| Crystal | Space group | System | Functional | Remark | Result |
|---|---|---|---|---|---|
| YIn on Ga2AsP(001) | - | - | ML-r2SCAN with HSE06 band edges | this method failed a lab check | Schottky barrier Φn 0.72 eV |
| CaZnAg2 | Pnma | - | ML-r²SCAN | - | compression modulus 60 GPa |
| ZrSiSe/1L-BiOCl junction | - | - | ML-r2SCAN+rVV10 | - | work of separation without relaxation 0.22 J m⁻² |
| TaF5 | P63/mmc | - | ML-r2SCAN+rVV10 | - | hole mass 10.8 mₑ |
| TlLa2MnGaTe2 | P63/mmc | (10-16) surface | ML-r2SCAN+rVV10 | - | E_surf 0.78 J m⁻² |
| MgHg2Se3 | Imm2 | Hg vacancy, in the growth that favours it most | ML-r2SCAN+rVV10 with HSE06 band edges | further charges may be stable | energy of defect formation with the Fermi level at the gap centre 1.70 eV |
| Mg5NiO6 | C2/m | Mg-site Co | ML-HSE | further charges may be stable | acceptor ionization energy (0/-) 4.36 eV |
| K2NiF4-type Rb2CdCl4 | - | Cd-site Sc, at the allowed chemical potentials that minimize its formation energy | ML-r2SCAN+rVV10 with HSE06 band edges | further charges may be stable | energy of defect formation with the Fermi level at the gap centre -0.82 eV |
| Y4Sn2GeTe6 | P-1 | - | ML-r2SCAN+rVV10 | - | compression modulus 46.6 GPa |
| Ga0.75In0.25As/Si heterojunction, (001) orientation, at the in-plane lattice constant of Si | - | - | ML-HSE06 with spin–orbit coupling | this method failed a lab check | valence band step from Si to In0.25Ga0.75As 0.63 eV |
| Sr8Ru2Pt6RhAu4 | P4/mmm | (Rh_Pt + Pt_Rh) defect complex, charge: 0 | ML-r²SCAN | - | formation energy of a pair of neighbouring anti-site defects -0.13 eV |
| CaPd2Cd | I4/mmm | - | ML-r²SCAN | - | estimated band gap 0.00 eV |
| melt-quenched amorphous Ta0.95Zn0.03Nb0.02O2.46 | - | - | ML-r2SCAN+rVV10 | a learned potential made the glass | Young's modulus 92 GPa |
| Li3Fe2F7 (001) | C2/c | from the bulk band edges | ML-HSE | - | ionization potential 4.99 eV |
| CaCr2As2 (112) | I4/mmm | - | ML-r²SCAN | - | r²SCAN adsorption energy of H -0.19 eV |
| Al27As25N2 | P1 | - | ML-r²SCAN | - | E_f -0.62 eV per atom |